Output of a DFT surrogate for known or invented materials:

Calculations on BiTaO4 (I41/amd) with ML-r²SCAN yield a below-gap reflectance of 0.141. Calculations on Al2Si4O11 (P-1) with ML-r²SCAN yield a below-gap reflectance of 0.0479. With ML-r²SCAN, we obtain for CaNiGeP2 (P-4m2) a below-gap reflectance of 0.366. Calculations on Ba4Nb2FeRuO12 (Pmm2) with ML-r2SCAN+U and HSE06 yield a below-gap reflectance of 0.163. Calculations on FrLiTlFeS3 (P-1) with ML-r²SCAN yield a below-gap reflectance of 0.161. Calculations on Mg2Cu3AsO8 (R3) with ML-r2SCAN+U and HSE06 yield a below-gap reflectance of 0.183. With ML-r²SCAN, we obtain for K2BeB2O5 (C2/c) a below-gap reflectance of 0.0471. With ML-r²SCAN, we obtain for Sn(SO3)2 (Pa-3) a below-gap reflectance of 0.0660. With ML-r²SCAN, we obtain for ZnSi2TeO7 (P21/m) a below-gap reflectance of 0.081. Calculations on B4O4SeS2 (Amm2) with ML-r²SCAN yield a below-gap reflectance of 0.094. Calculations on Ag5(PO4)S (P4/nmm) with ML-r²SCAN yield a below-gap reflectance of 0.170. Calculations on Ba4Ca2Be3O9 (C2/m) with ML-HSE06 yield a below-gap reflectance of 0.087. Calculations on Al9Zn2Ag3As6S8 (P21/c) with ML-r²SCAN yield a below-gap reflectance of 0.193. Calculations on BaAl2O4 (P212121) with ML-r²SCAN yield a below-gap reflectance of 0.0679. With ML-HSE06, we obtain for BaMgMnTe3 (Cmcm) a below-gap reflectance of 0.202. With ML-r²SCAN, we obtain for YVO4 (I41/amd) a below-gap reflectance of 0.109. Calculations on Ti4W2O13 (P1) with ML-HSE06 yield a below-gap reflectance of 0.180. Calculations on Ba2Sb6O15(TeO3)2 (C2/m) with ML-r²SCAN yield a below-gap reflectance of 0.099. With ML-r2SCAN and r2SCAN+rVV10, we obtain for Ba3AlSb3 (Cmce) a below-gap reflectance of 0.259. Calculations on BiAs3O6 (P21/m) with ML-r2SCAN and r2SCAN+rVV10 yield a below-gap reflectance of 0.135. Calculations on Sr4O4CrS2 (Amm2) with ML-HSE06 yield a below-gap reflectance of 0.114. With ML-r2SCAN+U and HSE06, we obtain for Ba2WGe2O7 (P-421m) a below-gap reflectance of 0.101. With ML-r²SCAN, we obtain for Dy3SbS3 (C2/m) a below-gap reflectance of 0.256. Calculations on La4DyHo3Cl8O8 (P4/nmm) with ML-HSE06 yield a below-gap reflectance of 0.099.